* cubic ScOF (scandium oxyfluoride) (F-43m), (110) surface plane, from the bulk band edges: ML-DFT (r2SCAN) VBM depth below vacuum 6.46 eV
* silicon (111)–WIr interface: ML-r²SCAN with HSE06 band edges (remark: this method failed a lab check) n-type barrier height 0.63 eV
* junction between β-Ga2O3 and β-AlInxGa1−xO3 (x = 0.25), pseudomorphic on β-Al0.75In0.25GaO3(001): an ML model of a dielectric-dependent hybrid + SOC (remark: this method failed a lab check) VBO (β-Ga2O3 relative to β-AlIn0.25Ga0.75O3) 0.14 eV
* orthorhombic Tb3ReB7(130) surface (Cmcm): ML-DFT (r2SCAN) surface energy γ 2.10 J/m2
* tetragonal Y5In6CuSb2Pd28 (P4/mmm): ML-DFT (r2SCAN) shear elastic modulus 50 GPa
* triclinic Ra4Ti4O11(-112) surface (P1): ML-DFT (r2SCAN) surface energy γ 0.82 J/m2
* triclinic W2Re3O2N8H5 (P1): ML-r²SCAN+rVV10 bulk elastic modulus 129 GPa
* gallium nitride (0001)–dititanium nitride interface: ML-r²SCAN with HSE06 band edges (remark: this method failed a lab check) n-type barrier height 0.71 eV
* triclinic C7H14ClNS2Sn (P-1): ML-r²SCAN+rVV10 m_e* 3.0 m₀
* rhombohedral K4CaI6 (R-3c): ML-hybrid DFT (HSE06) estimated band-gap energy 4.88 eV
* Mg0.65Al0.29Ta0.06O1.235 glass: ML-DFT (r2SCAN) (remark: a learned potential made the glass) energy of formation per atom -2.92 eV atom⁻¹
* triclinic TlCuTeS3 (P1): ML-r²SCAN+rVV10 ε_s 19.3
* orthorhombic KTi15Nb3N2O17 (Amm2): ML-DFT (r2SCAN) estimated band-gap energy 0.00 eV
* rhombohedral Ba2BiSbO6 (R-3): ML-DFT (r2SCAN) ε_s 31.5
* Ca4In2Te5 (R-3m), Ca migration by the vacancy mechanism, charge: 1, path: the easiest: ML-HSE06 on a learned potential's paths migration energy 1.21 eV
* orthorhombic LuTa3O9 (Pnma), V(Ta) defect: ML-hybrid DFT (HSE06) (remark: further charges may be stable) charge-state transition level (0/-1) referenced to the VBM 1.49 eV
* junction between In0.125Al0.6875Ga0.1875P and InxGa1−xP (x = 0.375), pseudomorphic on GaAs(110): ML-HSE06 + SOC (remark: this method failed a lab check) CBO (In0.375Ga0.625P relative to In0.125Al0.6875Ga0.1875P) 0.15 eV
* rhombohedral Li2BaMg(PO4)2(01-12) surface (R-3c), from the bulk band edges: ML-hybrid DFT (HSE06) VBM depth below vacuum 7.14 eV
* monoclinic LaTaOF6 (P21): ML-r²SCANh ε_s 9.3
* monoclinic Ba10Ta2Sn2Bi7O33 (Pm): ML-DFT (r2SCAN) formation enthalpy -2.30 eV atom⁻¹
* VPt on CdTe(001): ML-DFT (r2SCAN) interface energy per unit area 1.10 J/m2
* Al2RuVO6 (P-1), (1-31) surface: ML-r²SCAN+U surface energy γ 1.65 J/m2
* pyrochlore indium germanate, Br(O) defect, optimal growth conditions for forming the defect: ML-r²SCAN with HSE06 band edges (remark: further charges may be stable) midgap formation energy 2.46 eV
* Sr2MnTeO6 (P21/c): ML-r²SCAN+U hole effective mass m_p* 1.54 m₀